Estimated by a model fitted to DFT

We ran ML-r2SCAN+rVV10 on Im-3m Fe(110) on Fm-3m NbC(100) and found that its ideal work of separation (W_sep) is 3.24 J m⁻². We ran ML-r2SCAN+rVV10 on Fm-3m TaN(100) on P4/nmm PrOI(001) (remark: this method failed a lab check: work of separation) and found that its ideal work of separation (W_sep) is 0.37 J m⁻². We ran ML-r2SCAN+rVV10 on NiAl(111) on a RbBr(100) substrate (remark: this method failed a lab check: work of separation) and found that its ideal work of separation (W_sep) is 0.46 J m⁻². We ran ML-r2SCAN+rVV10 on MnGa(001) on a Pt2Si(101) substrate and found that its ideal work of separation (W_sep) is 3.41 J m⁻². When YIr2(111) on a SrGa4(112) substrate is calculated with ML-r2SCAN+rVV10, the ideal work of separation (W_sep) is 2.9 J m⁻². We ran ML-r2SCAN+rVV10 on BaAu2P4(001) on a Se(10-10) substrate and found that its ideal work of separation (W_sep) is 0.38 J m⁻². When Cu(100) on a MoC(11-20) substrate is calculated with ML-r2SCAN+rVV10, the ideal work of separation (W_sep) is 3.36 J m⁻². We ran ML-r2SCAN+rVV10 on Ru(10-11) on a TbVO4(100) substrate (remark: this method failed a lab check: work of separation) and found that its ideal work of separation (W_sep) is 1.34 J m⁻². We ran ML-r2SCAN+rVV10 on IrGe(001) on a Pd2Si(11-21) substrate and found that its ideal work of separation (W_sep) is 2.77 J m⁻². When Zr2Si(101) on a Ta(100) substrate is calculated with ML-r2SCAN+rVV10, the ideal work of separation (W_sep) is 4.01 J m⁻². We ran ML-r2SCAN+rVV10 on WP2(021) on a NiSi(111) substrate and found that its ideal work of separation (W_sep) is 2.51 J m⁻². When Fm-3m PbS(100) on Fm-3m AgCl(100) is calculated with ML-r2SCAN+rVV10, the ideal work of separation (W_sep) is 0.56 J m⁻². We ran ML-r2SCAN+rVV10 on Nb3Sn(100) on a TbN(100) substrate (remark: this method failed a lab check: work of separation) and found that its ideal work of separation (W_sep) is 2.54 J m⁻². We ran ML-r2SCAN+rVV10 on TaN(11-20) [P-62m] on a tetragonal GeO2(100) substrate (remark: this method failed a lab check: work of separation) and found that its ideal work of separation (W_sep) is 1.82 J m⁻². We ran ML-r2SCAN+rVV10 on Cu(001)/C40-type VSi2(11−21) (remark: this method has passed no lab check, and failed one on pairs that react) and found that its separation work is 3.09 J m⁻². When Fm-3m Cu(111) on P63mc ZnO(11-20) is calculated with ML-r2SCAN+rVV10 (remark: this method failed a lab check: work of separation), the ideal work of separation (W_sep) is 1.43 J m⁻². We ran ML-r2SCAN+rVV10 on Hf3Si2(110) on a TiAl3(001) substrate and found that its ideal work of separation (W_sep) is 3.72 J m⁻². When Ir2P(100) on a NbIr(110) substrate is calculated with ML-r2SCAN+rVV10, the ideal work of separation (W_sep) is 7.6 J m⁻². When tetragonal ZrO2(001) on a K3AuO(100) substrate is calculated with ML-r2SCAN+rVV10, the ideal work of separation (W_sep) is 0.66 J m⁻². We ran ML-r2SCAN+rVV10 on NiS(10-11) on a BaNb7O9(001) substrate and found that its ideal work of separation (W_sep) is 1.19 J m⁻². We ran ML-r2SCAN+rVV10 on V(110)/Mo-terminated rhombohedral MoB2-type MoB2(0001) (remark: this method has passed no lab check, and failed one on pairs that react) and found that its separation work is 5.1 J m⁻². When MgGeP2(001) on a BaZrN2(001) substrate is calculated with ML-r2SCAN+rVV10, the ideal work of separation (W_sep) is 1.55 J m⁻². When TaMoN(001) on an YB4(001) substrate is calculated with ML-r2SCAN+rVV10, the ideal work of separation (W_sep) is 2.3 J m⁻². We ran ML-r2SCAN+rVV10 on R-3c NaNO3(10-14) on P21/c Ba2TiO4(10-1) and found that its ideal work of separation (W_sep) is 0.73 J m⁻². We ran ML-r2SCAN+rVV10 on Cu3Sn(021) on a cubic TaN(100) substrate and found that its ideal work of separation (W_sep) is 1.72 J m⁻². We ran ML-r2SCAN+rVV10 on Tm2O2S(0001) on an AlAsO4(0001) substrate and found that its ideal work of separation (W_sep) is 1.33 J m⁻². When Fm-3m ZrN(100) on I4/mcm Ir3Si(001) is calculated with ML-r2SCAN+rVV10, the ideal work of separation (W_sep) is 3.56 J m⁻². When Pnma GaO2H(100) on I-42d AgAlTe2(110) is calculated with ML-r2SCAN+rVV10, the ideal work of separation (W_sep) is 0.64 J m⁻². When Hf3Al3C5(0001) on an InGaO3(0001) substrate is calculated with ML-r2SCAN+rVV10 (remark: this method failed a lab check: work of separation), the ideal work of separation (W_sep) is 2.78 J m⁻². We ran ML-r2SCAN+rVV10 on Ru(0001)/CuAl2-type W2B(101) (remark: this method has passed no lab check, and failed one on pairs that react) and found that its separation work is 5.5 J m⁻². When tetragonal GeO2(110) on a MgCN2(01-12) substrate is calculated with ML-r2SCAN+rVV10, the ideal work of separation (W_sep) is 0.73 J m⁻². We ran ML-r2SCAN+rVV10 on YRh2(110) on a tetragonal ZrO2(100) substrate (remark: this method failed a lab check: work of separation) and found that its ideal work of separation (W_sep) is 1.98 J m⁻².